Surrogate-model predictions

compound  method  remark  work of separation [J/m²]
Bi2Te2Se(0001)/CeO2(111) interface  ML-r2SCAN+rVV10  -  0.32
Mg(0001)/Ge(100) interface  ML-r2SCAN+rVV10  this method failed a lab check: work of separation  1.51
NdPt2(100)/Cs2S(100) interface  ML-r2SCAN+rVV10  this method failed a lab check: work of separation  0.94
NbAs(001)/NiSi(011) interface  ML-r2SCAN+rVV10  -  3.76